Rough figures, taken from calculations and perturbed at random.

For the F(O)–V(Hf) pair in baddeleyite-type HfO2, we find the approximate DFT-r2SCAN metastable transition level above valence band (-2/-3) to be 0.99 eV.
At the approximate DFT-HSE06 level, the metastable transition level above valence band (-1/-2) for the H(i)–H(i) pair in quartz (SiO2) (#154) (remark: the host may rearrange around H_i–H_i(-2)) is 5.4 eV.
For P on Te's site next to a vacancy of Cd in zinc-blende CdTe (F-43m) (remark: the host may rearrange around P_Te–v_Cd(+1); the host may rearrange around P_Te–v_Cd(0); P_Te–v_Cd can rearrange into a lower defect), the metastable transition level above valence band (+1/0) expected from approximate DFT-HSE06 is about 0.63 eV.
Our approximate DFT-HSE06 estimate of the metastable transition level above valence band (0/-1) for the Zr(Al)–N(i) pair in wurtzite AlN is about 5.46 eV.
For reference, the approximate DFT-r2SCAN metastable transition level above valence band (-2/-3) for the O(i)–O(i) pair in alpha-Al2O3 (#167) is 4.1 eV.
What does approximate PBE0 give for the metastable transition level above valence band (-2/-3) of the C(O)–Lu(Hf) pair in monoclinic HfO2? 3.7 eV.
For the Ga(Cd)–H(i) pair in zinc blende CdTe (#216), the metastable transition level above valence band (+1/0) expected from approximate DFT-r2SCAN is -0.4 eV.
Going by approximate DFT-r2SCAN, the metastable transition level above valence band (-1/-2) for the O(P)–Si(Ga) pair in zinc blende GaP (remark: O_P–Si_Ga(-2) has rearranged away from the named sites) should be 2.00 eV.
Here the metastable transition level above valence band (+5/+4) for the Na(Zn)–S(O) pair in wurtzite ZnO (remark: Na_Zn–S_O(+5) can rearrange into a lower defect; the host may rearrange around Na_Zn–S_O(+5); Na_Zn–S_O(+5) may not be converged) is given by approximate DFT-HSE06 as about 1.48 eV.
Based on approximate DFT-HSE06, the metastable transition level above valence band (-1/-2) for the Al(Hf)–La(Hf) pair in ordered Hf0.5Zr0.5O2 (#7, an ordered alloy) is estimated at about 1.23 eV.
If you need the metastable transition level above valence band (0/-1) for the C(O)–Ge(Zr) pair in monoclinic ZrO2 (#14), approximate DFT-r2SCAN gives about 2.36 eV.
[approximate DFT-r2SCAN] The metastable transition level above valence band (+2/+1) for the Si(Hf)–F(i) pair in monoclinic HfO2 (#14) (remark: Si_Hf–F_i(+2) can rearrange into a lower defect; Si_Hf–F_i can rearrange into a lower defect; the host may rearrange around Si_Hf–F_i(+2)) is 0.21 eV.
Here the metastable transition level above valence band (0/-1) for the Ga(Si)–Cu(i) pair in alpha-quartz SiO2 is given by approximate DFT-r2SCAN as 5.6 eV.
With the approximate DFT-HSE06 functional, the metastable transition level above valence band (-1/-2) for Mg on Al's site next to interstitial H in rhombohedral LaAlO3 (R-3c) works out to 2.90 eV.
For the metastable transition level above valence band (0/-1) for interstitial H next to interstitial O in 4H-SiC (P63mc), the approximate DFT-HSE06 value is about 1.58 eV.
